Estimates for ideal, clean interfaces

{"compound": "Pnma HfSi(001) on I4/mcm Ta2Ni(110)", "method": "ML-r²SCAN+rVV10", "ideal work of separation (W_sep) [J/m²]": 3.92}
{"compound": "cubic YPd3(111) on tetragonal VNi3(112)", "method": "ML-r²SCAN+rVV10", "ideal work of separation (W_sep) [J/m²]": 3.78}
{"compound": "cubic Nb3Au(111) on trigonal HfSe2(0001)", "method": "ML-r²SCAN+rVV10", "remark": "this method failed a lab check: work of separation", "ideal work of separation (W_sep) [J/m²]": 1.65}
{"compound": "cubic InTe(100) on rhombohedral CuCrO2(1-102)", "method": "ML-r²SCAN+rVV10", "remark": "this method failed a lab check: work of separation", "ideal work of separation (W_sep) [J/m²]": 0.66}
{"compound": "hexagonal Zr2InN(0001) on hexagonal ScB2(0001)", "method": "ML-r²SCAN+rVV10", "ideal work of separation (W_sep) [J/m²]": 8.32}
{"compound": "Tl(0001) on Al-ended Ti2AlC(0001) (211 MAX structure)", "method": "ML-r²SCAN+rVV10", "remark": "this method has passed no lab check, and failed one on pairs that react", "separation work [J/m²]": 1.14}
{"compound": "cubic TmAu(100) on TiSi2(111) (Fddd)", "method": "ML-r²SCAN+rVV10", "ideal work of separation (W_sep) [J/m²]": 2.95}
{"compound": "orthorhombic perovskite-type YAlO3(100) covered by V(110)", "method": "ML-r²SCAN+rVV10", "remark": "this method failed a lab check: a work of adhesion's change between two substrates", "separation work [J/m²]": 2.33}